Surrogate-model predictions

| formula | symmetry | system | functional | result |
|---|---|---|---|---|
| Si-I | - | Fe at an interstitial site adjacent to F at an interstitial site | ML-estimated HSE06 | binding energy when E_F lies at the valence band's top -0.18 eV |
| monoclinic ZrO2 | P21/c | Y_Zr substitutional defect as a nearest neighbour of Mg at a site normally held by Zr | surrogate HSE06 | Fermi-level-dependent binding energy at the conduction band's bottom -0.25 eV |
| monoclinic HfO2 | - | Se_O substitution next to W substituting for Hf | estimated HSE06 | binding energy associated with Se_O(0) + W_Hf(+1) → Se_O–W_Hf(+1) 0.54 eV |
| HfZrO4 | Pc | substitutional Sb on the Zr site paired with Al on the Zr sublattice at nearest-neighbour distance, an ordered alloy | ML-HSE06 | binding energy (attraction positive) for Al_Zr(-1) + Sb_Zr(-2) → Al_Zr–Sb_Zr(-3) 0.03 eV |
| diamond | - | interstitial H next to a N_i interstitial | ML-HSE06 | binding energy (attraction positive) for H_i(0) + N_i(-1) → H_i–N_i(-1) 2.3 eV |
| tetragonal SrTiO3 | I4/mcm | Li on the Ti sublattice paired with La on the Ti sublattice at nearest-neighbour distance | ML-HSE06 | pair binding energy at total charge -1 0.63 eV |
| hafnon (HfSiO4) | - | Sn atom occupying a Si site beside a Ga atom occupying a Hf site | estimated HSE06 | binding energy associated with Ga_Hf(0) + Sn_Si(0) → Ga_Hf–Sn_Si(0) 0.5 eV |
| β-Si3N4 | - | Fe atom at an interstitial site paired with a Fe interstitial | surrogate HSE06 | binding energy with the Fermi level at the valence band's top -1.42 eV |
| wurtzite ZnO | P63mc | 1NN complex of one K atom in an interstitial position with interstitial Li | estimated HSE06 | binding energy associated with K_i(+1) + Li_i(+1) → K_i–Li_i(+2) -0.33 eV |
| α-GaN | - | H_i interstitial beside a Be_i interstitial | ML-predicted HSE06 | binding energy of the neutral pair 2.79 eV |
| InGaZnO4 | P2/m | Sc_Zn-Sn_In complex, an ordered alloy | ML-HSE06 | binding energy, neutral complex from neutral partners -0.27 eV |
| BN | F-43m | C on N's site next to Si on B's site | estimated HSE06 | association energy for C_N(-1) + Si_B(+1) → C_N–Si_B(0) 1.02 eV |